Estimates, from a fitted model

Columns: ML-estimated polycrystalline bulk modulus [GPa]; ML-estimated atomic volume Ω [Å³/atom]
Co<sub>4</sub>Br<sub>6</sub>O: 17.9, 24.1
chromium selenide bromide: 19.3, 23.5
Ir<sub>0.25</sub>Sn<sub>0.75</sub>O<sub>2</sub>: 212, 11.61
Dy<sub>2</sub>Sn<sub>2</sub>Pt: 95, 23.5
Mn3.1Sn0.9: 67, 15.57
Tb<sub>2</sub>Mn<sub>2</sub>Al<sub>2</sub>O<sub>13</sub>: 122, 11.97
Sn<sub>2</sub>W: 127, 20.4
V<sub>1.8</sub>Nb<sub>1.2</sub>Si: 181, 14.62
Sr<sub>0.4</sub>Ca<sub>0.6</sub>Fe<sub>2</sub>As<sub>2</sub>: 65, 18.02
GaBSe: 61, 17.59
YbGaO<sub>3</sub>: 192, 11.23
manganese dihydride: 73, 7.64
Na<sub>0.2</sub>Co<sub>0.8</sub>O: 147, 9.85
YBi<sub>12</sub>Cr<sub>4</sub> [Im-3]: 54, 26.5
P<sub>2</sub>AlGd: 82, 21.3
Ba<sub>3</sub>Fe<sub>2</sub>PO<sub>9</sub>: 106, 14.30
Sr(FeP<sub>3</sub>)<sub>4</sub>: 146, 14.18
Cs<sub>3</sub>Rh<sub>2</sub>Cl<sub>9</sub> [P6<sub>3</sub>/mmc]: 12.6, 29.1
KPd<sub>2</sub>F<sub>5</sub>: 44.9, 15.19
Fe<sub>2</sub>GdO<sub>4</sub> [R-3m]: 132, 12.58
Mn<sub>3</sub>O: 119, 11.86
Fe<sub>3</sub>SnTe<sub>2</sub>: 41.1, 20.1
Zr6.22Mn0.73Se0.06Te1.99: 109, 21.5
CrEuSb<sub>3</sub>: 53, 25.8